Values estimated by a neural network (not simulated directly).

crystal & space group & system & theory & remark & result \\
\hline
PdAuHg$_2$Bi$_2$ & #2 & - & ML-r2SCAN+rVV10 & - & bulk modulus B$_0$ 68 GPa \\
Tl(0001) bonded to SnO2-terminated cubic perovskite-structured BaSnO$_3$(001) & - & - & ML-r2SCAN+rVV10 with HSE06 band edges & - & electron barrier height -0.14 eV \\
Sr$_{12}$Ga$_{11}$BO$_{48}$ & #65 & - & ML-HSE06 & - & estimated energy band gap 3.87 eV \\
melt-quenched amorphous Ge$_{0.54}$Sc$_{0.3}$Y$_{0.09}$Ti$_{0.07}$O$_x$ & - & - & ML-HSE06 & a learned potential made the glass & estimated band gap including tail states 4.79 eV \\
HfVRu & #71 & - & ML-r2SCAN & - & formation energy -0.45 eV atom⁻¹ \\
copper ferrite & #11 & (11$\bar{1}$)-oriented surface & ML-r2SCAN+U+rVV10 & - & γ$_{surf}$ 1.23 J/m2 \\
Na$_2$CdGeS$_4$ & #31 & - & ML-r2SCANh & - & ε$_∞$ 4.01 \\
PtGe$_2$(110) (Pnnm) on BN(111)B (F$\bar{4}$3m) & - & - & ML-r2SCAN+rVV10 with HSE06 band edges & this method failed a lab check & electron barrier height 4.12 eV \\
CsAlH$_2$ & #63 & - & ML-r2SCAN+rVV10 & - & bulk modulus B$_0$ 16.3 GPa \\
R3c BiAlO3(11-20) on P41212 SiO2(101) & - & - & ML-r2SCAN+rVV10 & this method failed a lab check & W$_{sep}$ 2.81 J/m2 \\
In$_2$Sn$_7$ & #162 & (0001)-oriented surface & ML-r2SCAN & - & γ$_{surf}$ 0.33 J/m2 \\
P6322 Ni3N(10-11) on Pa-3 SrN2O6(100) & - & - & ML-r2SCAN+rVV10 with HSE06 band edges & this method failed a lab check & electron barrier height 1.16 eV \\